Machine-learning estimates, not calculations

Within ML-predicted HSE06, La on Zr's site next to interstitial O in monoclinic ZrO2 [P21/c] is found to have a pairing energy (energy cost of separating the pair) for La_Zr′ + O_i^× → (La_Zr–O_i)′ of 0.49 eV.